# Estimates from a network trained on simulations for materials that may not exist (not first-principles results)

## Ti$_3$NbZn$_{21}$Cr$_8$W$_2$ (space group R3)
ML-DFT-r2SCAN results
estimated band gap including spin-orbit coupling: 0.0 eV